Estimated by a model fitted to DFT

Within surrogate r2SCAN+rVV10, cubic Ni₃Si(110) with a hexagonal Co(101̄1) overlayer is found to have a work of separation of 4.43 J/m².
Within surrogate r2SCAN+rVV10, trigonal Pr₂O₂S(0001) with a tetragonal Ir₃Si(101) overlayer (remark: this method failed a lab check: work of separation) is found to have a work of separation of 1.69 J/m².
a Mo(110) coating on C40-structured VSi₂(112̄1) was studied in surrogate r2SCAN+rVV10 (remark: this method has passed no lab check, and failed one on pairs that react), where its work of separation equals 4.41 J/m².
cubic Ir(111) with a monoclinic Pt₃Si(111̄) overlayer was studied in surrogate r2SCAN+rVV10, where its work of separation equals 4.14 J/m².
orthorhombic NiB(110) with a cubic Ni(111) overlayer was studied in surrogate r2SCAN+rVV10, where its work of separation equals 3.49 J/m².
hexagonal Os(101̄0) with a cubic LaPt₂(100) overlayer was studied in surrogate r2SCAN+rVV10, where its work of separation equals 3.77 J/m².
Within surrogate r2SCAN+rVV10, cubic PdCu₃(100) with a hexagonal Sr(0001) overlayer is found to have a work of separation of 2.33 J/m².
Within surrogate r2SCAN+rVV10, tetragonal Ba₂CaWO₆(001) with a tetragonal BaNb₄O₆(001) overlayer (remark: this method failed a lab check: work of separation) is found to have a work of separation of 2.66 J/m².
Within surrogate r2SCAN+rVV10, C2/c Ba2ZnO3(001) on F-43m ZnSe(110) is found to have a work of separation of 1.22 J/m².
P-421m BaSe3(001) on Pca21 ZrO2(100) was studied in surrogate r2SCAN+rVV10, where its work of separation equals 0.63 J/m².
hexagonal Ti₅Si₃(0001) with an orthorhombic ScSi(010) overlayer was studied in surrogate r2SCAN+rVV10, where its work of separation equals 2.54 J/m².
Within surrogate r2SCAN+rVV10, hexagonal Al₅C₃N(0001) with a cubic Ge(111) overlayer is found to have a work of separation of 0.89 J/m².